Approximate values: calculated results with some random noise added.

We consider diamond(001) with a Mo overlayer (remark: this method failed its lab check), for which the approximate r2SCAN with HSE06 band edges p-type Schottky barrier is about 1.30 eV.
Checked the approximate r2SCAN+rVV10 interface separation energy for cubic MgAg(100) on a tetragonal PaAs2(001) substrate and got about 1.2 J m⁻².
For the In-doped a-Ti0.50(Si,Ge)0.50/Si0.5Ge0.5 contact (sample 10, dopant on Ge site 3 in plane 4, with 2 Ge and 2 Si neighbors), the approximate HSE06 (VASP, unrelaxed, k points: 2, spin orbit: False) bulk-to-site segregation energy is about -0.55 eV.
For B on C's site next to N on C's site in 4H-SiC (P63mc), the pair binding energy (positive if bound) for neutral pair from neutral constituents at the approximate HSE level of theory is about 3.12 eV.
Within approximate r2SCAN+rVV10 with HSE06 band edges, the valence-band edge of the bottom layer above that of the top layer for the 2D heterostructure YOBr/In2Se3-oct (remark: this method failed a lab check: barrier for holes) comes to about 1.16 eV.
